Estimated by a model fitted to DFT

Within ML-HSE06, the nearest-neighbour pair of the Cl-on-O substitution and Ba at a site normally held by Zr in monoclinic ZrO2 (remark: shallow levels aren't counted) is found to have a ε(+3/+1) − E_V of 0.75 eV. F atom at an interstitial site [-1] in TiO2 (space group P42/mnm) (rutile) was studied in ML-predicted r2SCAN, where its kinetic barrier to long-range diffusion equals 0.62 eV. Mn at a Ga site beside substitutional Ag on the Ga sublattice in zinc-blende GaAs was studied in surrogate HSE06 (remark: shallow levels aren't counted), where its transition level above valence band (-1/-2) equals 0.58 eV. Substitutional P on the N site with a single Mn atom replacing Ga as its nearest neighbour in α-GaN was studied in ML-predicted HSE06, where its binding energy (positive if they attract) (Mn_Ga(-1) + P_N(0) → Mn_Ga–P_N(-1)) equals 0.12 eV. In on Zn's site next to interstitial Zn in wurtzite ZnO (space group P63mc) was studied in estimated HSE06, where its neutral complex dissociation energy equals -0.5 eV. Within ML-HSE06, a complex of substitutional Ca on the Mo sublattice and a Ni atom occupying a Mo site in bulk 2H-MoS2 is found to have a neutral-state association energy of 0.91 eV. Within ML-estimated HSE06, a nearest-neighbor pair of an extra, interstitial Fe atom and Sc replacing a Si atom in zircon-type HfSiO4 is found to have a binding energy (positive if they attract) (Sc_Si(-1) + Fe_i(0) → Sc_Si–Fe_i(-1)) of 0.39 eV. Pd on C's site next to S on C's site in diamond was studied in surrogate HSE06, where its defect-pair binding energy for Pd_C(-1) + S_C(+1) → Pd_C–S_C(0) equals 4.32 eV. Within ML-estimated HSE06, an extra, interstitial Mn atom beside a H atom at an interstitial site in θ-Al2O3 is found to have an energy lowering upon pairing, H_i(-1) + Mn_i(0) → H_i–Mn_i(-1) of 0.37 eV. Within ML-HSE06, the V_Ce-Na_i complex in cubic CeO2 is found to have a neutral binding energy of 3.74 eV. The V_Ga defect in the first coordination shell of Ca on the Ga sublattice in zinc-blende GaSb was studied in ML-predicted HSE06 (remark: shallow levels aren't counted), where its (-2/-3) level measured from the valence band maximum equals 0.57 eV. The F interstitial next to N at a site normally held by C in 3C-SiC was studied in estimated HSE06, where its binding energy (positive if they attract) (between neutral defects) equals 3.07 eV. Al substituting for Zn next to an extra, interstitial Co atom in crystalline InGaZnO4, with Ga and Zn ordered in rows was studied in ML-estimated HSE06 (remark: shallow levels aren't counted), where its charge transition level (+3/+2) below the conduction band minimum equals 1.51 eV. W on the Al sublattice paired with the Fe-on-Al substitution at nearest-neighbour distance in wurtzite AlN was studied in surrogate HSE06 (remark: shallow levels aren't counted), where its transition level above valence band (+3/+2) equals 1.24 eV. Within ML-estimated HSE06, the nearest-neighbour pair of the F-on-O substitution and B occupying one Hf site in polar orthorhombic HfO2 (space group Pca21) is found to have a fixed-charge binding energy for B_Hf(0) + F_O(+1) → B_Hf–F_O(+1) of 0.63 eV. Cl at a site normally held by Si immediately neighbouring Bi occupying one Si site in diamond cubic Si (space group Fd-3m) was studied in ML-HSE06, where its binding energy in the neutral charge state equals 1.62 eV.